Machine-learning estimates, not calculations

{"formula": "monoclinic hafnium(IV) oxide", "case": "Y–Li complex (Y(Hf)–Li(i))", "xc": "ML-HSE06", "remark": "shallow levels aren't counted", "(-1/-2) CTL above the VBM [eV]": 5.6}
{"formula": "wurtzite GaN", "sg": "P63mc", "case": "Be on Ga's site next to interstitial Ga", "xc": "ML-estimated HSE06", "pairing energy (positive = bound) for (Be(Ga)-Ga(i))^{••} from Be(Ga)′ + Ga(i)^{•••} [eV]": 4.18}
{"formula": "theta-aluminum(III) oxide", "case": "F–Ta complex (F(O)–Ta(Al))", "xc": "surrogate HSE06", "pairing energy (positive = bound) for (F(O)-Ta(Al))′ from F(O)′ + Ta(Al)^{×} [eV]": 1.79}
{"formula": "beta-Ga2O3", "sg": "C2/m", "case": "Mo on Ga's site next to Mo on Ga's site", "xc": "estimated HSE06", "remark": "shallow levels aren't counted", "(+1/0) CTL above the VBM [eV]": 3.07}
{"formula": "alpha-quartz silicon(IV) oxide", "case": "As–Sc complex (As(Si)–Sc(Si))", "xc": "ML-estimated HSE06", "pairing energy (positive = bound) for neutral pair from neutral constituents [eV]": 4.47}